Estimates for ideal, clean interfaces

* film of Fd-3m YIr2(110) on Pnma BaCu2Se2(001): ML-r²SCAN+rVV10 (remark: this method failed a lab check: work of separation) ideal work of separation (W_sep) 2.78 J m-2
* film of P-62m TaN(10-10) on I4/mmm Gd2BiO2(001): ML-r²SCAN+rVV10 ideal work of separation (W_sep) 3.23 J m-2
* film of Pn-3m SiC2N4(110) on F-43m YPtSb(110): ML-r²SCAN+rVV10 ideal work of separation (W_sep) 0.71 J m-2
* film of P-421c Pd4S(001) on P42/mnm MgSb2O6(001): ML-r²SCAN+rVV10 (remark: this method failed a lab check: work of separation) ideal work of separation (W_sep) 2.04 J m-2
* film of P63/mmc Ti(10-11) on Fm-3m K2Pt(110): ML-r²SCAN+rVV10 (remark: this method failed a lab check: work of separation) ideal work of separation (W_sep) 2.07 J m-2
* film of Cmc21 WP2(021) on P42/mnm GeO2(110): ML-r²SCAN+rVV10 (remark: this method failed a lab check: work of separation) ideal work of separation (W_sep) 0.74 J m-2
* film of Fm-3m Ag(110) on Fm-3m Co2FeAl(111): ML-r²SCAN+rVV10 ideal work of separation (W_sep) 2.72 J m-2
* film of Pn-3m Cu2O(110) on F-43m CuCl(110): ML-r²SCAN+rVV10 ideal work of separation (W_sep) 0.87 J m-2
* P6/mmm ZrB2(10-11) on P41212 TeO2(100): ML-r²SCAN+rVV10 (remark: this method failed a lab check: work of separation) ideal work of separation (W_sep) 1.59 J m-2
* film of Im-3m V(110) on Pm-3m AuZn(100): ML-r²SCAN+rVV10 ideal work of separation (W_sep) 3.56 J m-2
* film of Pm-3m Sc3InN(100) on Cmcm VB(010): ML-r²SCAN+rVV10 ideal work of separation (W_sep) 3.35 J m-2
* film of P6/mmm VB2(10-12) on P6222 NbGe2(0001): ML-r²SCAN+rVV10 ideal work of separation (W_sep) 3.58 J m-2
* film of P213 ZrOS(100) on I-4 ZnAl2Se4(100): ML-r²SCAN+rVV10 ideal work of separation (W_sep) 1.35 J m-2
* film of R-3m Sb(01-15) on P-3m1 MgI2(0001): ML-r²SCAN+rVV10 (remark: this method failed a lab check: work of separation) ideal work of separation (W_sep) 0.17 J m-2
* film of I4/mmm NbGa3(101) on Fm-3m Ni(110): ML-r²SCAN+rVV10 ideal work of separation (W_sep) 4.21 J m-2
* film of F-43m ZrCoBi(100) on F-43m InP(110): ML-r²SCAN+rVV10 ideal work of separation (W_sep) 1.53 J m-2
* film of P4/mmm MnGa(001) on I-42d CdSiAs2(110): ML-r²SCAN+rVV10 (remark: this method failed a lab check: work of separation) ideal work of separation (W_sep) 2.41 J m-2
* P63mc ZnS(10-10) [4H polytype] on Cmc21 K2Se3(110): ML-r²SCAN+rVV10 ideal work of separation (W_sep) 0.42 J m-2
* film of P21/m Ta2Se3(10-1) on P4132 Ta3Al2C(110): ML-r²SCAN+rVV10 ideal work of separation (W_sep) 1.74 J m-2
* Pm-3m TbHg(100) on I-42m Cu2WS4(001): ML-r²SCAN+rVV10 (remark: this method failed a lab check: work of separation) ideal work of separation (W_sep) 2.4 J m-2
* film of P63/mmc Er(10-11) on Pnma Pt2Ge3(100): ML-r²SCAN+rVV10 ideal work of separation (W_sep) 3.91 J m-2
* film of Pm-3m SrTl(100) on Fd-3m CoCr2O4(100): ML-r²SCAN+rVV10 (remark: this method failed a lab check: work of separation) ideal work of separation (W_sep) 3.11 J m-2
* film of P-6m2 NbN(10-10) on I4/mmm VNi3(101): ML-r²SCAN+rVV10 ideal work of separation (W_sep) 3.79 J m-2
* film of I4/mmm HfH2(101) on I-42d MgGeP2(110): ML-r²SCAN+rVV10 (remark: this method failed a lab check: work of separation) ideal work of separation (W_sep) 1.58 J m-2